Estimated by a model fitted to DFT

1. Pb(001) on Mo-ended SrMoO3(001) (cubic perovskite structure): ML-estimated r2SCAN+rVV10 (remark: this method has passed no lab check, and failed one on pairs that react) work of separation 0.93 J m⁻²
2. P63/mcm Ti5Si3(10-10) on Pnma Sr3GeO(100): ML-estimated r2SCAN+rVV10 (remark: this method failed a lab check: work of separation) work of separation 1.55 J m⁻²
3. Ta(110) (Im-3m) on a Tc(0001) (P6$_3$/mmc) substrate: ML-estimated r2SCAN+rVV10 work of separation 5.29 J m⁻²
4. TiW(111) (Fd-3m) [bcc (111)] on a Rh(100) (Fm-3m) substrate: ML-estimated r2SCAN+rVV10 work of separation 5.89 J m⁻²
5. Fm-3m NiSi2(110) on Fm-3m Au(111): ML-estimated r2SCAN+rVV10 work of separation 2.22 J m⁻²
6. TiRu(100) (Pm-3m) on a W$_2$C(101) (Pbcn) substrate: ML-estimated r2SCAN+rVV10 work of separation 5.63 J m⁻²
7. PrMg$_2$(110) (Fd-3m) on a CuAl$_2$(211) (I4/mcm) substrate: ML-estimated r2SCAN+rVV10 work of separation 2.42 J m⁻²
8. P4/mmm Sr2Nb5O9(001) on P213 PtAl(110): ML-estimated r2SCAN+rVV10 work of separation 1.96 J m⁻²
9. VN(100) (Fm-3m) on a Co$_2$B(101) (I4/mcm) substrate: ML-estimated r2SCAN+rVV10 work of separation 2.69 J m⁻²
10. ScS(100) (Fm-3m) on a Ca$_2$Al$_2$O$_5$(110) (Ima2) substrate: ML-estimated r2SCAN+rVV10 (remark: this method failed a lab check: work of separation) work of separation 0.9 J m⁻²
11. Cmcm ScGe2(021) on R32 Ni3S2(10-11): ML-estimated r2SCAN+rVV10 work of separation 1.65 J m⁻²
12. YPt$_2$(110) (Fd-3m) on a HfB$_{12}$(110) (Fm-3m) substrate: ML-estimated r2SCAN+rVV10 work of separation 4.35 J m⁻²